Estimates from a network trained on simulations.

rhombohedral KSn$_2$P$_3$O$_{12}$ (No. 167) / ML-r2SCAN shifted to the HSE06 gap / photon energy hν at the 1 per micron onset of direct absorption 6.44 eV
Li2MoO4 (C2/m), at 300 K / ML-r2SCAN meta-GGA / median relaxation time of heat-carrying phonons 4.3 ps
hexagonal germanium selenide (GeSe) (No. 186) / ML-r2SCAN+rVV10 / electron effective mass along the c axis 0.39 m_e
rhombohedral Co$_3$Sc$_2$C (No. 166) / ML-r2SCAN meta-GGA / max. plasma freq. 2.53 eV